Within ML-BEEF-vdW, on RPBE's structures, the (112) surface of CaMgPd2 [P4/mmm] is found to have a C adsorption energy (BEEF-vdW) of 3.27 eV.
Within an ML model of the study of adsorption in HSE06+D4 (starting from r2SCAN's structures), the (100) face of YTi3S4 [#221] is found to have an OH adsorption energy (HSE06+D4) of -1.55 eV.
Within ML-DFT-r2SCAN, the (10-1) face of K3Na3Cu2P3Ru [#6] is found to have a ΔE_H* (r2SCAN) of -0.26 eV.
Within ML-DFT-r2SCAN, the (10-10) face of Mn9Si4Ge2Ru6Rh3 [#187] is found to have a ΔE_H* (r2SCAN) of -0.68 eV.
Within an ML model of the study of adsorption in HSE06 (starting from r2SCAN+rVV10's structures), the (010) surface of VW4Mo [C2/m] is found to have a HSE06-calculated sulfur adsorption energy ΔE_S of -3.17 eV.
Within ML-RPBE, the (0001) face of HfO [#187] is found to have an E_ads(C) from RPBE of 1.46 eV.
The (210) face of IrBi2 [#205] was studied in ML-DFT-r2SCAN, where its CO adsorption energy (r2SCAN) equals -1.83 eV.
The (100) face of CoNiAs4 [#10] was studied in an ML model of the study of adsorption in HSE06 (starting from r2SCAN's structures), where its HSE06-calculated oxygen adsorption energy ΔE_O equals 1.29 eV.
Within ML-RPBE, the (211) surface of La3Mn4Ga4 [I-43m] is found to have a ΔE_ads(COOH) at the RPBE level of -1.81 eV.
The (111) face of NiCu2Zn [#123] was studied in an ML model of the study of adsorption in HSE06+D4 (starting from r2SCAN's structures), where its HSE06-D4 E_ad of N equals 0.90 eV.
The (111) face of LaGe3 [#221] was studied in ML-DFT-r2SCAN, where its ΔE_H* (r2SCAN) equals 0.22 eV.
Within ML-DFT-r2SCAN, the (10-11) surface of Nb3Mo3Ni2 [R32] is found to have a ΔE_F* (r2SCAN) of -2.24 eV.
Within an ML model of the study of adsorption in HSE06+D4 (starting from r2SCAN's structures), the (201) surface of Tb2Pd2Sn [P4/mbm] is found to have a HSE06-D4 E_ad of H of -0.63 eV.
The (11-3) face of SrCu2Al3 [#12] was studied in ML-BEEF-vdW, on RPBE's structures, where its S adsorption energy (BEEF-vdW) equals -2.20 eV.
The (10-11) face of Hf6SiBr12 [#148] was studied in an ML model of the study of adsorption in HSE06+D4 (starting from r2SCAN+rVV10's structures), where its HSE06-D4 E_ad of H equals -0.61 eV.
Within ML-DFT-r2SCAN, the (001) face of Cr7VN8 [#121] is found to have a ΔE_H* (r2SCAN) of -0.22 eV.
The (20-1) face of SrCuReAgO6 [#9] was studied in ML-RPBE, where its E_ads(S) from RPBE equals 0.49 eV.
Within ML-RPBE, the (001) surface of V12FeGe3 [Pmmm] is found to have a ΔE_ads(OH) at the RPBE level of -1.63 eV.
The (010) face of TaAlSi [#43] was studied in ML-DFT-r2SCAN, where its ΔE_N* (r2SCAN) equals -1.73 eV.
The (010) surface of WP2 [Cmc21] was studied in ML-RPBE, where its E_ads(H) from RPBE equals -0.29 eV.
The (001) face of Sr3AgPd [#5] was studied in ML-RPBE, where its E_ads(H) from RPBE equals -0.40 eV.
The (0001) face of Sc3NiGe3 [#164] was studied in an ML model of the study of adsorption in HSE06+D4 (starting from r2SCAN's structures), where its HSE06-D4 E_ad of S equals -2.20 eV.
Within ML-RPBE, the (114) face of Pd5Rh2Bi [#139] is found to have an E_ads(H) from RPBE of -0.48 eV.
Within an ML model of the study of adsorption in HSE06+D4 (starting from r2SCAN's structures), the (010) face of Sr5InGaGe [#14] is found to have a HSE06-D4 E_ad of O of -2.07 eV.
The (110) face of In7P4Pt3Se7 [#216] was studied in ML-RPBE, where its E_ads(O) from RPBE equals 0.76 eV.
The (11-21) face of AsFeP [#189] was studied in an ML model of the study of adsorption in HSE06 (starting from r2SCAN's structures), where its HSE06-calculated oxygen adsorption energy ΔE_O equals 0.31 eV.
The (110) surface of RbAgTe3 [C2/c] was studied in ML-DFT-r2SCAN, where its ΔE_H* (r2SCAN) equals 0.52 eV.
The (100) surface of Y3Mg2Sb [Pbcm] was studied in ML-BEEF-vdW, on RPBE's structures, where its H adsorption energy (BEEF-vdW) equals -0.95 eV.
Within ML-DFT-r2SCAN, the (112) face of Zr8Pd3Ga [#123] is found to have a ΔE_H* (r2SCAN) of -1.22 eV.
Within an ML model of the study of adsorption in HSE06 (starting from r2SCAN+rVV10's structures), the (110) surface of InGaAl2Sb4 [P-42m] is found to have a HSE06-calculated sulfur adsorption energy ΔE_S of -0.43 eV.
Within ML-RPBE, the (01-11) face of Zr4As3P [#164] is found to have an E_ads(S) from RPBE of -2.09 eV.
The (110) face of Zn3Fe8Ga5 [#221] was studied in ML-DFT-r2SCAN, where its OOH adsorption energy (r2SCAN) equals 2.90 eV.